Rough figures, taken from calculations and perturbed at random

Calculations on O incorporated on the N sublattice paired with B incorporated on the Ga sublattice in GaN with approximate HSE06 yield a binding energy (positive if they attract) (Fermi level at the valence band's top) of 0.63 eV.

Calculations on diffusion of the O_Si-V_Si complex in 4H-SiC [P6_3mc, no. 186] (charge state 0, unpaired electrons: 2) with approximate r²SCAN (remark: In r2SCAN the search met a form with two or more host atoms on other elements' sites, 5.6 eV under the path's top; The r2SCAN search in 96 sites also met a path whose top is at only about 6.6 eV; If the spin changes on the way, to 0 unpaired electrons, the barrier in r2SCAN could be as low as 5.44 eV; If the spin changes on the way, to 0 unpaired electrons, the barrier in HSE06 could be as low as 5.82 eV, or lower if opposite spins part; In r2SCAN, in the smaller cell, this record's own spin lies at only 6.23 eV at the highest saddle of the path with 0 unpaired electrons) yield a migration barrier (within the (0 0 1) plane) of 7.74 eV.

Calculations on a vacancy on the O sublattice paired with La incorporated on the Hf sublattice in HfO2 [Pca2_1, no. 29] with approximate HSE06 yield a binding energy (positive if they attract) (La_Hf(-1) + v_O(+1) → La_Hf–v_O(0)) of 1.26 eV.

Calculations on interstitial Fe diffusion in Si (charge state +1, unpaired electrons: 3) with approximate r²SCAN (remark: The lowest form's or the saddle's largest moves, in the smaller cell and then in HSE06, add up to over 0.8 Å, so HSE06's value is less sure) yield a migration barrier (in all three dimensions) of 0.63 eV.

Calculations on Hf incorporated on the Zr sublattice paired with Al incorporated on the Zr sublattice in baddeleyite (ZrO2) with approximate HSE06 (remark: the host may rearrange around Al_Zr–Hf_Zr(+1); the host may rearrange around Al_Zr(+1)) yield a binding energy (positive if they attract) (Al_Zr(+1) + Hf_Zr(0) → Al_Zr–Hf_Zr(+1)) of 0.12 eV.

With approximate HSE06, we obtain for Sc incorporated on the Hf sublattice paired with Al incorporated on the Zr sublattice in ordered Hf0.5Zr0.5O2 [Pc, no. 7] (ordered alloy phase) (remark: Al_Zr–Sc_Hf(+2) can rearrange into a lower defect; the host may rearrange around Al_Zr–Sc_Hf(+2); the host may rearrange around Al_Zr–Sc_Hf(0); Al_Zr–Sc_Hf can rearrange into a lower defect) a transition level above valence band (+2/0) of 0.91 eV.

With approximate r²SCAN, we obtain for diffusion of the Ge_Al-V_Al complex in θ-Al2O3 [C2/m, no. 12] (charge state -2) a migration barrier (along [0 1 0]) of 2.97 eV.

With approximate HSE06, we obtain for a H interstitial paired with Nb incorporated on the Mo sublattice in 2H-MoS2 [P6_3/mmc, no. 194] (remark: at or just beyond a band edge in HSE06) a transition level below conduction band (0/-1) of -0.11 eV.

Calculations on interstitial He diffusion in zinc-blende BN [F-43m, no. 216] (charge state 0) with approximate r²SCAN yield a migration barrier (in all three dimensions) of 2.24 eV.

With approximate HSE06, we obtain for Mg incorporated on the In sublattice paired with Mg incorporated on the In sublattice in bixbyite In2O3 (remark: the host may rearrange around Mg_In–Mg_In(+1); the host may rearrange around Mg_In(+1)) a binding energy (positive if they attract) (Mg_In(0) + Mg_In(+1) → Mg_In–Mg_In(+1)) of 1.31 eV.

With approximate HSE06, we obtain for N incorporated on the O sublattice paired with Al incorporated on the Sn sublattice in cassiterite (SnO2) a binding energy (positive if they attract) (Al_Sn(-1) + N_O(0) → Al_Sn–N_O(-1)) of 0.22 eV.

With approximate HSE06, we obtain for N incorporated on the O sublattice paired with N incorporated on the O sublattice in monoclinic Ga2O3 a transition level below conduction band (0/-2) of 0.4 eV.

With approximate HSE06, we obtain for antisite Ga on the As sublattice paired with Be incorporated on the Ga sublattice in GaAs a binding energy (positive if they attract) (Be_Ga(-1) + Ga_As(+1) + h⁺ → Be_Ga–Ga_As(+1)) of 0.84 eV.

With approximate HSE06, we obtain for a H interstitial paired with a H interstitial in cubic Sc2O3 [Ia-3, no. 206] a transition level above valence band (0/-2) of 3.97 eV.

With approximate HSE06, we obtain for substitutional S paired with substitutional In in Ge a binding energy (positive if they attract) (Fermi level at the valence band's top) of 1.09 eV.

With approximate HSE06, we obtain for F incorporated on the O sublattice paired with B incorporated on the Si sublattice in α-quartz SiO2 [P3_221, no. 154] a binding energy (positive if they attract) (Fermi level at mid-gap) of 3.09 eV.